| crystal | space group | theory | birefringence at 589 nm |
|---|---|---|---|
| Rb2Be2O3 | P2_1/c | ML-r2SCAN shifted to the HSE06 gap | 0.0230 |